Estimated by a model fitted to DFT

{"formula": "hexagonal Ta2GaC(0001)/cubic InP(111)B", "xc": "ML-r2SCAN+rVV10", "remark": "this method failed a lab check: work of separation", "ideal work of separation (W_sep) [J m-2]": 3.66}